{"formula": "CuRhNiZr", "sg": "Pmmm", "xc": "ML-DFT-r2SCAN", "plasma frequency [eV]": 2.91}
{"formula": "Al(111)/ML MoSSe (S side down)", "xc": "ML-r2SCAN+rVV10", "unrelaxed work of separation W_sep [J m-2]": 0.47}
{"formula": "AgInTe2", "sg": "I-42d", "case": "neutral In vacancy, In-rich", "xc": "ML-r2SCAN+rVV10", "E_f [eV]": 2.74}
{"formula": "Ca0.5Pb0.5ZrO3/LaScO3 on Ba0.5Sr0.5Sn0.25Ge0.75O3(001)", "xc": "an ML model of a dielectric-dependent hybrid+SOC", "remark": "this method failed a lab check", "valence-band edge of Ca0.5Pb0.5ZrO3 above that of LaScO3 [eV]": 1.12}
{"formula": "melt-quenched amorphous Ge53Te9Se38", "xc": "ML-DFT-r2SCAN", "remark": "a learned potential made the glass", "εs": 23.5}
{"formula": "Co3NiSi7", "sg": "R3m", "xc": "ML-DFT-r2SCAN", "plasma frequency [eV]": 5.01}
{"formula": "Ag2F(10-10)/Zn2SnO4(100) [spinel (110)] Schottky contact", "xc": "ML-r2SCAN+rVV10 with HSE06 band edges", "remark": "this method failed a lab check", "barrier height ΦBn [eV]": 0.77}
{"formula": "Pa(101)/MgB4(100) Schottky contact", "xc": "ML-r2SCAN+rVV10 with HSE06 band edges", "remark": "this method failed a lab check", "barrier height ΦBn [eV]": 0.84}
{"formula": "amorphous Ge12As6S82", "xc": "ML-r2SCAN+D3", "remark": "a learned potential made the glass", "energy of formation per atom [eV atom⁻¹]": -0.07}
{"formula": "monolayer PdSe2 on Ti2CCl2", "xc": "ML-r2SCAN+rVV10 with HSE06 band edges", "remark": "this method failed a lab check", "barrier height ΦBn [eV]": 1.02}
{"formula": "MoRe2B", "sg": "Cmcm", "xc": "ML-DFT-r2SCAN", "plasma frequency [eV]": 4.52}
{"formula": "TaSb2S6", "sg": "C2/m", "xc": "ML-r2SCAN+rVV10", "formation energy per atom [eV atom⁻¹]": -0.55}
{"formula": "C", "sg": "P63/mmc", "case": "dilute Ir solute", "xc": "ML-r2SCAN+rVV10", "impurity solution energy relative to its pure element [eV]": 5.61}
{"formula": "R-3m CdCl2(0001) on P42/mnm SnO2(101)", "xc": "ML-r2SCAN+rVV10", "remark": "this method failed a lab check", "W_sep [J m-2]": 0.31}
{"formula": "BiCa3I3", "sg": "Pmmm", "xc": "ML-DFT-HSE06", "predicted band gap Eg [eV]": 1.76}
{"formula": "P6/mmm ZrB2(10-11) on Ibam SiSe2(010)", "xc": "ML-r2SCAN+rVV10 with HSE06 band edges", "remark": "this method failed a lab check", "barrier height ΦBn [eV]": 0.69}